| Formula | Symmetry | Theory | Incompressibility [GPa] |
|---|---|---|---|
| Sr3Cu2O7 (strontium copper oxide) | I4/mmm | ML-DFT (r2SCAN) | 128 |
| Mg2NiIn | P4/mmm | ML-DFT-PBEsol | 63 |